Estimates, from a fitted model

For each compound: ML-estimated band-gap energy [eV]; ML-estimated energy of formation [eV atom⁻¹]
Ba₂BrClO₃ = 4.1 -2.3
BaCu(IO₃)₄ = 2.4 -0.8
Eu0.06Pb0.94O = 2.1 -1.3
Zn₀.₆₄Mn₂.₃₆O₄ = 2.0 -2.0
Mg₃Sb₁.₆Bi₀.₄ = 0.42 -0.47
CrCl2.95F0.05 = 2.1 -1.4
cubic Mg₀.₈₉₂₄Co₀.₀₇₇₆Ga₁.₉₈O₄ (Fd3̄m, No. 227) = 4.2 -2.5
NaMn0.54Sn1.46O4 (Pnma) = 2.6 -2.0
Sm0.4Nd1.6O3 = 4.7 -3.7
Cd0.54Hg0.46Se = 0.72 -0.48
HgCu₆Fe₃V₃O₁₉ = 1.7 -1.5
CsAl₂Br₇ = 5.7 -1.6
CdKLaS₃ = 3.2 -1.7
CuGeH₂S₄ = 2.4 -0.34
hexagonal Fe₂Ag₂Bi₂S₃Cl₈ (P6̄2c, No. 190) = 1.7 -0.80
Li₂CdGeSe₀.₂S₃.₈ = 3.1 -1.0